Properties predicted by machine learning (not first-principles results).

formula & functional & remark & result \\
\hline
Pb$_{0.5}$Ba$_{0.5}$ZrO$_{3}$/NaSb$_{0.5}$Ta$_{0.5}$O$_{3}$ interface on a (001) YInO$_{3}$ substrate & an ML model of a dielectric-dependent hybrid + SOC & this method failed a lab check & valence band discontinuity ΔE$_{v}$ (positive if higher in Ba$_{0.5}$Pb$_{0.5}$ZrO$_{3}$) 1.0 eV \\
LaGdO3/AgSbO3 on SrHfO3(001) & an ML model of a dielectric-dependent hybrid + SOC & this method failed a lab check & valence band discontinuity ΔE$_{v}$ (positive if higher in LaGdO$_{3}$) -0.6 eV \\
CaHfO$_{3}$/Ca$_{0.5}$Ba$_{0.5}$HfO$_{3}$ interface on a (001) La$_{0.5}$Bi$_{0.5}$In$_{0.5}$Y$_{0.5}$O$_{3}$ substrate & an ML model of a dielectric-dependent hybrid + SOC & this method failed a lab check & valence band discontinuity ΔE$_{v}$ (positive if higher in CaHfO$_{3}$) 0.1 eV \\
PbHfO3/PbZrO3 on Sr0.5Pb0.5HfO3(001) & an ML model of a dielectric-dependent hybrid + SOC & this method failed a lab check & valence band discontinuity ΔE$_{v}$ (positive if higher in PbHfO$_{3}$) 0.0 eV \\
PbTiO$_{3}$/LaScO$_{3}$ interface on a (001) BaHf$_{0.25}$Ti$_{0.75}$O$_{3}$ substrate & an ML model of a dielectric-dependent hybrid + SOC & this method failed a lab check & valence band discontinuity ΔE$_{v}$ (positive if higher in PbTiO$_{3}$) 1.1 eV \\
SrSnO$_{3}$/KSb$_{0.25}$Nb$_{0.75}$O$_{3}$ interface on a (001) CaZrO$_{3}$ substrate & an ML model of a dielectric-dependent hybrid + SOC & this method failed a lab check & valence band discontinuity ΔE$_{v}$ (positive if higher in SrSnO$_{3}$) -0.5 eV \\
LaAl$_{0.75}$Sc$_{0.25}$O$_{3}$/PbTiO$_{3}$ interface on a (001) BaHf$_{0.75}$Sn$_{0.25}$O$_{3}$ substrate & an ML model of a dielectric-dependent hybrid + SOC & this method failed a lab check & valence band discontinuity ΔE$_{v}$ (positive if higher in LaSc$_{0.25}$Al$_{0.75}$O$_{3}$) -0.9 eV \\
β-Al1.25In0.5Ga0.25O3/β-Al1.25Ga0.75O3 on β-In0.25Ga1.75O3(−201) & an ML model of a dielectric-dependent hybrid + SOC & this method failed a lab check & valence band discontinuity ΔE$_{v}$ (positive if higher in β-Al$_{1.25}$In$_{0.5}$Ga$_{0.25}$O$_{3}$) 0.3 eV \\
AgNbO$_{3}$/PbZrO$_{3}$ interface on a (001) SrZr$_{0.5}$Hf$_{0.5}$O$_{3}$ substrate & an ML model of a dielectric-dependent hybrid + SOC & this method failed a lab check & valence band discontinuity ΔE$_{v}$ (positive if higher in AgNbO$_{3}$) 0.0 eV \\
SrTi$_{0.5}$Hf$_{0.5}$O$_{3}$/Pb$_{0.5}$Sr$_{0.5}$TiO$_{3}$ interface on a (001) LaAlO$_{3}$ substrate & an ML model of a dielectric-dependent hybrid + SOC & this method failed a lab check & valence band discontinuity ΔE$_{v}$ (positive if higher in SrHf$_{0.5}$Ti$_{0.5}$O$_{3}$) -1.5 eV \\
SrTi$_{0.25}$Sn$_{0.75}$O$_{3}$/Y$_{0.5}$La$_{0.5}$ScO$_{3}$ interface on a (001) SrSn$_{0.75}$Ti$_{0.25}$O$_{3}$ substrate & an ML model of a dielectric-dependent hybrid + SOC & this method failed a lab check & valence band discontinuity ΔE$_{v}$ (positive if higher in SrSn$_{0.75}$Ti$_{0.25}$O$_{3}$) -0.4 eV \\
NaTaO$_{3}$/BiLu$_{0.75}$Sc$_{0.25}$O$_{3}$ interface on a (001) SrSnO$_{3}$ substrate & an ML model of a dielectric-dependent hybrid + SOC & this method failed a lab check & valence band discontinuity ΔE$_{v}$ (positive if higher in NaTaO$_{3}$) -0.9 eV \\
Sr$_{0.5}$Pb$_{0.5}$Zr$_{0.75}$Hf$_{0.25}$O$_{3}$/KNbO$_{3}$ interface on a (001) SrSnO$_{3}$ substrate & an ML model of a dielectric-dependent hybrid + SOC & this method failed a lab check & valence band discontinuity ΔE$_{v}$ (positive if higher in Sr$_{0.5}$Pb$_{0.5}$Zr$_{0.75}$Hf$_{0.25}$O$_{3}$) 0.7 eV \\
Sr$_{0.5}$Ba$_{0.5}$HfO$_{3}$/SrGeO$_{3}$ interface on a (001) BiScO$_{3}$ substrate & an ML model of a dielectric-dependent hybrid + SOC & this method failed a lab check & valence band discontinuity ΔE$_{v}$ (positive if higher in Ba$_{0.5}$Sr$_{0.5}$HfO$_{3}$) -0.6 eV \\
K0.5Na0.5TaO3/SrZr0.25Hf0.75O3 on Sr0.5Pb0.5HfO3(001) & an ML model of a dielectric-dependent hybrid + SOC & this method failed a lab check & valence band discontinuity ΔE$_{v}$ (positive if higher in K$_{0.5}$Na$_{0.5}$TaO$_{3}$) 0.5 eV \\
PbTiO3/BiInO3 on K0.5Ag0.5NbO3(001) & an ML model of a dielectric-dependent hybrid + SOC & this method failed a lab check & valence band discontinuity ΔE$_{v}$ (positive if higher in PbTiO$_{3}$) 0.2 eV \\